Estimates, from a fitted model

For each compound: ML-estimated forbidden gap [eV]; ML-estimated temperature of fusion [K]; ML-estimated hardness H [gigapascals]
AlAs4S8 [F-43m]: 2.1, 680, 1.07
CaEr<sub>2</sub>Ta<sub>2</sub>O<sub>9</sub>: 4.6, 2100, 8.7
Na<sub>2</sub>Se<sub>0.4</sub>S<sub>0.6</sub> [Fm-3m, #225]: 2.3, 1400, 0.83
ZnIn<sub>2</sub>Se<sub>2.63</sub>Te<sub>1.37</sub>: 1.7, 1200, 1.72
In<sub>0.2</sub>Sn<sub>0.8</sub>S: 1.3, 1000, 0.96
TiTlO2: 1.8, 1400, 2.98
LaEuAgS3: 2.0, 1600, 1.80
Se<sub>2</sub>As: 1.7, 630, 0.60
DyGdO3: 5.6, 2500, 6.7
CeBa<sub>0.02</sub>Mn<sub>0.98</sub>AsO: 0.76, 1800, 4.40
SnSe<sub>0.01</sub>Te<sub>0.99</sub> [R3m, #160]: 0.28, 1000, 0.60
HfS<sub>0.5</sub>Se<sub>1.5</sub>: 1.3, 1600, 2.13
SrHS<sub>0.06</sub>Cl<sub>0.94</sub>O: 5.8, 1000, 1.24
Eu<sub>3</sub>Ge<sub>2</sub>Se<sub>8</sub>F: 1.3, 1200, 2.37
Pr0.97Ho0.03BaTeO: 1.4, 1800, 2.97
NaF<sub>0.05</sub>Cl<sub>0.95</sub>: 8.4, 1000, 0.202